Surrogate-model predictions

Calculations on the (Ti_Mg + Zn_Mg) complex in MgO (magnesium oxide) with estimated DFT-HSE06 (remark: shallow levels aren't counted) yield an acceptor ionization energy (0/1−) of 6.24 eV.
With ML-estimated DFT-HSE06, we obtain for the (Ca_Zr + C_i) complex in monoclinic zirconia [P21/c, #14] (remark: shallow levels aren't counted) a (1−/2−) level relative to the valence band maximum of 3.57 eV.
With ML-DFT-HSE06, we obtain for the (Re_Si + Cr_i) complex in zinc blende silicon carbide (remark: shallow levels aren't counted) a (1+/0) level relative to the valence band maximum of 2.04 eV.
With estimated DFT-HSE06, we obtain for the (Ba_Al + Ga_Al) complex in AlN (aluminum nitride) (remark: shallow levels aren't counted) a (1+/0) level relative to the valence band maximum of 1.04 eV.
Calculations on the (In_Ge + Pt_Ge) complex in Ge (germanium) with ML-DFT-HSE06 (remark: shallow levels aren't counted) yield an acceptor ionization energy (0/1−) of 0.32 eV.
Calculations on B on Ga's site next to Cd on Zn's site in InGaZnO4 [P2/m] (an ordered alloy) with estimated DFT-HSE06 (remark: shallow levels aren't counted) yield a (1+/0) level relative to the valence band maximum of 0.35 eV.
With ML-DFT-HSE06, we obtain for the (Hf_Ga + Be_i) complex in GaN (gallium nitride) (remark: shallow levels aren't counted) a (3+/1+) level relative to the valence band maximum of 2.84 eV.
Calculations on the (Se_O + Y_Be) complex in α-beryllium oxide with ML-estimated DFT-HSE06 (remark: shallow levels aren't counted) yield a (2+/1+) level relative to the valence band maximum of 1.3 eV.